## Ca2SiO4 (Pnma)
ML-r2SCAN meta-GGA results
static dielectric constant: 7.5

## Rb₇Gd₇YGaTe₁₆ (R3̄m, No. 166)
ML-r²SCAN and r²SCAN+rVV10 results
static dielectric constant: 16.1

## Cs2SnF4 (Pnma)
ML-r2SCAN meta-GGA results
static dielectric constant: 9.6

## LiCdPS₄ (I4̄, No. 82)
ML-r²SCANh results
static dielectric constant: 7.3

## CaLa₂O₄ (I4̄2d, No. 122)
ML-HSE06 hybrid DFT results
static dielectric constant: 34.4

## CaMn₃O(PO₄)₃ (P2₁/m, No. 11)
ML-PBEsol+U results
static dielectric constant: 10.1

## Ce₇Cd₂Sb₂Mo₇O₃₅ (I4₁/a, No. 88)
ML-PBEsol+U results
static dielectric constant: 29.8

## Be₂SnGeP₄ (I4̄, No. 82)
ML-r2SCAN meta-GGA results
static dielectric constant: 11.3

## RbNdTe₂ (R3̄m, No. 166)
ML-r²SCAN and r²SCAN+rVV10 results
static dielectric constant: 12.1

## NaLaO₃ (P1̄, No. 2)
ML-r2SCAN meta-GGA results
static dielectric constant: 13.3

## Ga₂Ge₂O₇ (C2/c, No. 15)
ML-r²SCANh results
static dielectric constant: 8.3

## Hf₂TiAl₂O₉ (C2/c, No. 15)
ML-r2SCAN meta-GGA results
static dielectric constant: 23.3

## V(TeO₃)F (P2₁, No. 4)
ML-r²SCAN+U and HSE06 results
static dielectric constant: 13.5

## Lu₈CdCu₇O₁₆ (P4/nmm, No. 129)
ML-r²SCANh results
static dielectric constant: 13.0

## Cs₂RbSm₃Cd₂HgSe₉ (Cmcm, No. 63)
ML-r²SCAN+rVV10 results
static dielectric constant: 13.4

## Ga₂SiSe₄ (I222, No. 23)
ML-r²SCAN and r²SCAN+rVV10 results
static dielectric constant: 10.4

## Na₄LiAt₅ (R3̄m, No. 166)
ML-r²SCAN and r²SCAN+rVV10 results
static dielectric constant: 8.8

## Na2SiSe3 (Cmc21)
ML-r²SCAN+D4 results
static dielectric constant: 7.3

## FeTeSbO₆ (P4₂nm, No. 102)
ML-r²SCAN+U and HSE06 results
static dielectric constant: 17.1

## Ca₂O(BO₃) (Pnma, No. 62)
ML-r²SCAN+U and HSE06 results
static dielectric constant: 7.6

## Li₂NbSbO₆ (R3, No. 146)
ML-r2SCAN meta-GGA results
static dielectric constant: 23.4

## CaSe₂ZnS₆ (P1, No. 1)
ML-r2SCAN meta-GGA results
static dielectric constant: 9.1

## RbBaPS₄ (Pnma, No. 62)
ML-r²SCAN and r²SCAN+rVV10 results
static dielectric constant: 8.8

## WMo2Te6 (Cmcm)
ML-r2SCAN meta-GGA results
static dielectric constant: 15.3